| crystal | space group | functional | Froehlich coupling parameter of the electron polaron |
|---|---|---|---|
| Ca2CdWN4 | Pmn2_1, #31 | ML-DFT-r2SCAN | 1.7 |
| Cd2ZrO4 | I-42d, #122 | ML-DFT-r2SCAN | 1.7 |